Learned estimates of DFT results (not first-principles results):

Q: What does ML-HSE06 hybrid DFT give for TmWO4Cl (C2/m, no. 12)?
A: The reflectance in the transparent region below the gap is 0.080.